Machine-learning estimates, not calculations

- monoclinic ZrO2 (P21/c), extra, interstitial N atom beside In substituting for Zr: ML-HSE06 (remark: shallow levels aren't counted) ε(-2/-3) − E_V 3.78 eV